A fitted model's guesses for known or invented materials (not calculations)

AlHfKO4 in Pnma by ML-GW (G₀W₀@r2SCAN) => estimated E_gap 6.85 eV
InIrSe3 in Pnma by ML-HSE06 => estimated E_gap 1.51 eV
CuPRbS7W in P2/c by ML-HSE06 => estimated E_gap 2.05 eV
Cl8In2Mn3 in C2/m by ML-HSE06 => estimated E_gap 4.11 eV
Cu4InPSe4 in Cmc21 by ML-GW (G₀W₀@r2SCAN) => estimated E_gap 0.42 eV
CoSn24C7O32 in P1 by ML-HSE06 => estimated E_gap 1.93 eV
F12Fr2GeIrLiRb in Cmc21 by ML-HSE06 => estimated E_gap 2.56 eV
CdGeTe4Tl2 in I-42m by ML-G0W0 with spin-orbit coupling => estimated E_gap 0.77 eV
Ga2O22Ti43 in P3m1 by ML-HSE06 => estimated E_gap 0.00 eV
LiNaPuS3 in P21/m by ML-DD-r2SCANH with spin-orbit coupling => estimated E_gap 1.75 eV
NaAg2CeF6 in Fm-3m by ML-HSE06 => estimated E_gap 2.24 eV
ordered Sn0.5Ge0.5Te in P21/m by ML-HSE06 => estimated E_gap 0.58 eV
Ba3Mg4Se3Si4Te2 in C2 by ML-HSE06 => estimated E_gap 1.78 eV
BaCd3S4 in P3121 by ML-HSE06 => estimated E_gap 2.54 eV
BiCd2Cl7 in P21 by ML-HSE06 => estimated E_gap 4.47 eV
I3NaPu in R-3 by ML-HSE06+D3 => estimated E_gap 1.06 eV
As2O3Sc6Se in C2/m by ML-HSE06 => estimated E_gap 0.00 eV
Cs2K4Li2Pt4Si5Sr in Pnma by ML-HSE06 => estimated E_gap 1.01 eV
TiPuO4 in P1 by ML-HSE06 => estimated E_gap 2.78 eV
BaBi4O12 in Im-3m by ML-HSE06 => estimated E_gap 0.00 eV
CsZrCl5 in Amm2 by ML-HSE06 => estimated E_gap 4.58 eV
ordered BiIn0.5Ga0.5O3 in P21/c by ML-HSE06 => estimated E_gap 3.86 eV
HfNi2Sb in P63/mmc by ML-HSE06 => estimated E_gap 0.00 eV
Ca3GaGe2In in Imm2 by ML-HSE06 => estimated E_gap 0.00 eV